# Output of a DFT surrogate for real and hypothetical materials (not first-principles results)

formula & space group & system & method & remark & result \\
\hline
Al$_{2}$SiS & I$\bar{4}$2d, tetragonal & - & ML-HSE06 with spin-orbit coupling & - & predicted energy gap 1.8 eV \\
Sr$_{9}$Cu$_{2}$Zn$_{4}$O$_{14}$ & C2/m, monoclinic & vanadium replacing Zn & ML-DD-RSH-CAM & further charges may be stable & (+/0) CTL above the VBM 3.9 eV \\